Estimates, from a fitted model

# ML-estimated bulk modulus [GPa]; ML-estimated Vickers hardness H_V [GPa]; ML-estimated atomic volume Ω [Å³ per atom]; ML-estimated room-temperature thermal conductivity [W/(m K)]
EuSb₁₂Rh₄, 92, 4.96, 23.9, 2.6
Nd₃Sc₃Ta₂Fe₄O₁₈, 163, 8.1, 12.00, 2.2
Cu₂Ru₂H₂O₇, 123, 7.7, 9.69, 3.8
LiDyN₄O₁₂, 30.7, 1.33, 12.46, 1.6
Ce3Ca8Zr3As14Ag2, 64, 4.64, 23.5, 1.3
NiTe₃P₂O₄, 29.1, 3.54, 20.3, 3.1
KHoGe2O6, 77, 6.3, 14.59, 2.9
AgPd₀.₉₇Cr₀.₀₃O₂.₀₅₈, 132, 3.62, 12.91, 4.0
MgGa₄, 55, 3.00, 18.97, 28
orthorhombic K₂InH₂Br₀.₇₈Cl₄.₂₂O (Pnma, No. 62), 15.3, 0.68, 23.2, 0.65
Y₂Se₃, 55, 2.75, 27.8, 2.6
LaMn₀.₄₁Ga₀.₅₉O₃, 161, 9.2, 12.08, 2.9
Nb3O7 (Im-3m), 139, 7.9, 14.46, 4.3
Ca₅Rh₄, 66, 2.70, 22.8, 32
LiScSe₂, 47.6, 2.30, 20.8, 2.6
Ti₀.₇₅Hf₀.₂₅Te₀.₉, 72, 3.36, 21.6, 2.2